Estimates for ideal, clean interfaces

Calculations on I4/mmm MoSi2(001) on C2/c GdNbO4(110) with ML-predicted r²SCAN+rVV10 (remark: this method failed a lab check: work of separation) yield an interface separation energy of 1 J/m². Calculations on oP10-CrB4(101)/cubic cesium lead fluoride (100) with ML-predicted r²SCAN+rVV10 (remark: this method failed a lab check: work of separation) yield an interface separation energy of 0.6 J/m². With ML-predicted r²SCAN+rVV10, we obtain for cubic lanthanum(111)/cubic ErNiSb(110) (remark: this method failed a lab check: work of separation) an interface separation energy of 2.1 J/m². With ML-predicted r²SCAN+rVV10, we obtain for Immm Nb3B4(101) on R-3m Sb(01-15) an interface separation energy of 2.4 J/m². Calculations on tetragonal titanium hydride (112)/orthorhombic ditungsten carbide (101) with ML-predicted r²SCAN+rVV10 yield an interface separation energy of 3.8 J/m². With ML-predicted r²SCAN+rVV10, we obtain for P-31m Ta2N(11-2-1) on P21212 As2SO6(001) (remark: this method failed a lab check: work of separation) an interface separation energy of 1.4 J/m². Calculations on orthorhombic BaPd(111)/cubic scandium arsenide (100) with ML-predicted r²SCAN+rVV10 yield an interface separation energy of 1.1 J/m². With ML-predicted r²SCAN+rVV10, we obtain for hexagonal YGa2(11-20)/cubic SrMg(100) an interface separation energy of 2 J/m². Calculations on cubic FeCo(110)/tetragonal PZT 50/50 (110) [perovskite (100)] with ML-predicted r²SCAN+rVV10 (remark: this method failed a lab check: work of separation) yield an interface separation energy of 1.6 J/m². Calculations on rhombohedral KDyS2(10-14)/rhombohedral RbLaSe2(0001) with ML-predicted r²SCAN+rVV10 yield an interface separation energy of 0.3 J/m². With ML-predicted r²SCAN+rVV10, we obtain for cubic copper(I) iodide (110)/γ-Sr2GeSe4(100) an interface separation energy of 0.5 J/m². Calculations on cubic carbon(111)/rhombohedral zinc metagermanate (0001) with ML-predicted r²SCAN+rVV10 yield an interface separation energy of 0.7 J/m². With ML-predicted r²SCAN+rVV10, we obtain for orthorhombic thallium iodide (010)/tetragonal cadmium silicon arsenide (110) an interface separation energy of 0.3 J/m². Calculations on Fm-3m ZrB12(111) on I4/mcm CoSn2(110) with ML-predicted r²SCAN+rVV10 yield an interface separation energy of 2.9 J/m². Calculations on tungsten(110) on N-terminated ditantalum nitride (11−21) with ML-predicted r²SCAN+rVV10 (remark: this method has passed no lab check, and failed one on pairs that react) yield a work of interfacial separation per unit area of 3.9 J/m². Calculations on β-NaN3(11-20)/anti-Ruddlesden-Popper Ca4P2O(110) with ML-predicted r²SCAN+rVV10 yield an interface separation energy of 0.5 J/m².